At the ML-r2SCAN level, filled skutterudite ThRu4P12 shows a distance to the next conduction band of 0.02 eV.